According to ML-r2SCAN with HSE06 band edges, CaAu5/ZnO(0001) (remark: this method failed a lab check) has an electron injection barrier of -0.16 eV.

At the ML-r2SCAN with HSE06 band edges level, Hf5Sn3 on 4H-SiC(000-1) (remark: this method failed a lab check) shows an electron injection barrier of 1.21 eV.

At the ML-r2SCAN with HSE06 band edges level, YAu/Ge(001) (remark: this method failed a lab check) shows an electron injection barrier of 0.22 eV.

According to ML-r2SCAN with HSE06 band edges, Y3Si5/GaN(000-1) (remark: this method failed a lab check) has an electron injection barrier of 0.06 eV.

At the ML-r2SCAN with HSE06 band edges level, WIr/ZnSe(110) (remark: this method failed a lab check) shows an electron injection barrier of 0.81 eV.

According to ML-r2SCAN with HSE06 band edges, Ti2Pd3/BAs(001) (remark: this method failed a lab check) has an electron injection barrier of 1.23 eV.

At the ML-r2SCAN with HSE06 band edges level, SrGe on 4H-SiC(000-1) (remark: this method failed a lab check) shows an electron injection barrier of 2.51 eV.

At the ML-r2SCAN with HSE06 band edges level, Er5Si3 on CdZnTe2(110) (remark: this method failed a lab check; 4f levels left out) shows an electron injection barrier of 0.23 eV.

According to ML-r2SCAN with HSE06 band edges, TaPd3 on O-terminated diamond(111) (remark: this method failed a lab check) has an electron injection barrier of 3.37 eV.

According to ML-r2SCAN with HSE06 band edges, Gd5Si3/InAlP2(001) (remark: this method failed a lab check; 4f levels left out) has an electron injection barrier of 0.80 eV.

At the ML-r2SCAN with HSE06 band edges level, SrGe/c-BN(001) (remark: this method failed a lab check) shows an electron injection barrier of 2.78 eV.

At the ML-r2SCAN with HSE06 band edges level, FeB4/InAlP2(001) (remark: this method failed a lab check) shows an electron injection barrier of 1.07 eV.

At the ML-r2SCAN with HSE06 band edges level, ScGa/Si(110) (remark: this method failed a lab check) shows an electron injection barrier of 0.30 eV.

According to ML-r2SCAN with HSE06 band edges, Ti3Pt5/AlN(10-10) (remark: this method failed a lab check) has an electron injection barrier of 2.78 eV.

At the ML-r2SCAN with HSE06 band edges level, Nb3Au2/CdTe(110) (remark: this method failed a lab check) shows an electron injection barrier of 0.12 eV.

According to ML-r2SCAN with HSE06 band edges, VP4/c-BN(001) (remark: this method failed a lab check) has an electron injection barrier of 3.03 eV.

According to ML-r2SCAN with HSE06 band edges, Rh2P/c-BN(110) (remark: this method failed a lab check) has an electron injection barrier of 2.95 eV.

At the ML-r2SCAN with HSE06 band edges level, ZrB12 on Si(001), with segregated Ge (remark: this method failed a lab check) shows an electron injection barrier of 0.37 eV.

According to ML-r2SCAN with HSE06 band edges, PtGe/In2AsP(110) (remark: this method failed a lab check) has an electron injection barrier of -0.01 eV.

According to ML-r2SCAN with HSE06 band edges, ZrIr3/H-terminated diamond(001) (remark: this method failed a lab check) has an electron injection barrier of 4.40 eV.

According to ML-r2SCAN with HSE06 band edges, NiSb/Ge(111) (remark: this method failed a lab check) has an electron injection barrier of 0.64 eV.

At the ML-r2SCAN with HSE06 band edges level, ScPt on InAlAs2(001) (remark: this method failed a lab check) shows an electron injection barrier of 0.36 eV.

According to ML-r2SCAN with HSE06 band edges, Ta5Sb4 on Si(111) (remark: this method failed a lab check) has an electron injection barrier of 0.48 eV.

At the ML-r2SCAN with HSE06 band edges level, Ti3AlC2/GaN(000-1) (remark: this method failed a lab check) shows an electron injection barrier of 0.32 eV.